# A fitted model's guesses for materials that may not exist

ML-r2SCAN run on Mn2Ca4La [P21/m] finished: Drude plasma frequency = 1.52 eV
ML-r2SCAN run on Ti5Si3C [P63/mcm] finished: formation energy = -0.86 eV atom⁻¹
ML-r²SCAN+rVV10 with HSE06 band edges run on film of trigonal Te (10-10) on cubic TiPtGe (100) finished: valence band offset E_v(Te) − E_v(TiPtGe) = 0.37 eV
ML-r2SCAN run on (102) RuMnGe2 surface [P21] finished: E_vac − E_F = 4.62 eV
ML-r²SCAN+rVV10 run on ZrTiTaOx glass (Zr:Ti:Ta = 71:22:7) (remark: a learned potential made the glass) finished: mass density ρ_m = 5.44 g/cm^3
ML-r²SCAN+rVV10 and HSE06 run on Pa3U6K6As2Se20S [C2/m] finished: electronic contribution to the dielectric constant = 6.62
ML-DD-RSH-CAM run on PdAu2F8 [P21/c], interstitial Au (remark: further charges may be stable) finished: (0/1-) defect level above the top of the valence band = 4.71 eV
ML-DD-RSH-CAM run on Hf2MgCa2BaO8 [P-3], aluminum atom occupying a hafnium lattice site (remark: further charges may be stable) finished: (0/1-) defect level above the top of the valence band = 2.29 eV